Source of all values: a machine-learned model estimating the named method's output, not calculations or measurements. Some random noise has been added.

As for Cr at an interstitial site next to a substitutional Y impurity at the Hf site (Crᵢ–Y_Hf) in m-HfO₂, the binding energy Eb for neutral pair from neutral constituents (energy released on pairing) with ML-DFT-HSE06 comes out at about 5.15 eV.
This section concerns a vacant P site adjacent to In-site vanadium in InP, whose binding energy (positive if they attract) (between neutral defects) in ML-DFT-HSE06 is 0.4 eV.
The pairing energy (positive means attraction) for neutral defects that ML-DFT-HSE06 assigns to C on O's site next to S on O's site in MgO (Fm-3m) is 0.0 eV.
System: Sb incorporated on the Te sublattice adjacent to interstitial Ta (Sb_Te–Ta_i) in cadmium(II) telluride; functional: ML-DFT-HSE06; binding energy of the complex (neutral pair from neutral constituents, isolated defects minus complex): 2.5 eV.
Question: For the Ba–Ni complex (Ba_Sn–Ni_i) in cassiterite (O2Sn), what is the E_bind for neutral pair from neutral constituents (> 0 is attractive) in ML-DFT-HSE06? Answer: about 4.4 eV.
Evaluating the complex binding energy (energy cost of separating the pair) for neutral defects for the complex formed by Hf-site Ti and a vacant Hf site in m-HfO₂ with ML-DFT-HSE06 gives about 0.1 eV.
For reference, the ML-DFT-HSE06 association energy (energy released on pairing, with all species neutral) for the 1NN complex of an added vanadium atom on top of the layer with one Sc atom adsorbed on the sheet in 1L MoTe2 is about 2.3 eV.
Result for the complex formed by boron-site carbon and a sodium interstitial in h-BN, ML-DFT-HSE06 level, association energy (positive = bound) for neutral defects: 1.6 eV.
According to ML-DFT-HSE06, the binding energy (neutral pair relative to its separate neutral parts, positive if bound) for the Sc adatom with the Co adatom as its nearest neighbour in 1L WSe2 equals 1.8 eV.
Q: What is the ML-DFT-HSE06 binding energy (positive if they attract) (between neutral defects) for the Ge_Y-Al_i complex in C-type yttria? A: 2.7 eV.
Turning to Cu on Ga's site next to interstitial H in zinc-blende GaAs (F-43m), the ML-DFT-HSE06 binding energy for neutral defects (energy released on pairing) amounts to about 2.0 eV.
The ML-DFT-HSE06 result for the Eb for neutral pair from neutral constituents (isolated defects minus complex) of Si on O's site next to interstitial Ta in ceria (CeO2) (Fm-3m) is 0.5 eV.
For a system consisting of a chromium–bismuth defect pair (Cr_Cd–Bi_Te) in cubic CdTe, the ML-DFT-HSE06 E_bind (neutral defects, positive if bound) is about 1.7 eV.
According to ML-DFT-HSE06, the binding energy for neutral defects (> 0 is attractive) for a Pd-on-Si substitution paired with a Si monovacancy in 3C-SiC (F-43m) equals about 1.2 eV.
[ML-DFT-HSE06] The binding energy of the complex (> 0 is attractive) for neutral pair from neutral constituents for a pair made of N substituting for O and vanadium substituting for Be in wurtzite BeO is 7.5 eV.
